Output of a DFT surrogate for possibly hypothetical materials:

Within ML-HSE, the Rb₃ZrF₇(111) surface [Cm] (from the bulk band edges) is found to have an ionisation energy of 8.47 eV.
the Lu₃BiO₆(010) surface [C222₁] (from the bulk band edges) was studied in ML-r²SCAN, where its ionisation energy equals 5.11 eV.
The (120) facet of CsVO₃ (caesium metavanadate) [Pbcm] (from the bulk band edges) was studied in ML-HSE, where its ionisation energy equals 8.12 eV.
Within ML-HSE, the Ba₂SbO₅(211) surface [I4/m] (from the bulk band edges) is found to have an ionisation energy of 6.17 eV.
Within ML-HSE, the SrIn₂P₂(112̄3) surface [R3̄m] (from the bulk band edges) is found to have an ionisation energy of 3.39 eV.
Within ML-r²SCAN+rVV10, the SnSeO₃(201) surface [P2₁/m] (from the bulk band edges) is found to have an ionisation energy of 5.82 eV.
Within ML-HSE, the (110) surface of Ra2Cu3VS6 [C2/c] (from the bulk band edges) is found to have an ionisation energy of 4.99 eV.
Within ML-r²SCAN+U, the (110) facet of Sr₂CoWO₆ (strontium cobalt tungstate) [Fm3̄m] (from the bulk band edges) is found to have an ionisation energy of 5.94 eV.
the C₂₆H₂₂CuN₈O₁₂(001) surface [P1̄] (from the bulk band edges) was studied in ML-r²SCAN+rVV10, where its ionisation energy equals 5.72 eV.
Within ML-HSE, the C₁₈H₁₂F₄I₂N₂(012̄) surface [P1̄] (from the bulk band edges) is found to have an ionisation energy of 6.40 eV.
Within ML-r²SCAN+rVV10, the (110) surface of ZnAl2GeAs4 [Cmc21] (from the bulk band edges) is found to have an ionisation energy of 5.10 eV.
Within ML-r²SCAN, the (010) surface of PdNi(SO4)2 [P-1] (from the bulk band edges) is found to have an ionisation energy of 7.70 eV.
Within ML-r²SCAN, the (10-1) surface of Mg4Ti5Si4O22 [C2/m] (from the bulk band edges) is found to have an ionisation energy of 7.88 eV.
Within ML-HSE, the (11-1) surface of Zr7IrO16 [P1] (from the bulk band edges) is found to have an ionisation energy of 6.41 eV.
Within ML-HSE, the cubic double perovskite strontium gallium tantalate(111) surface (from the bulk band edges) is found to have an ionisation energy of 5.58 eV.
Within ML-r²SCAN+rVV10, the KSiS₃(21̄1̄1) surface [P3̄1m] (from the bulk band edges) is found to have an ionisation energy of 5.46 eV.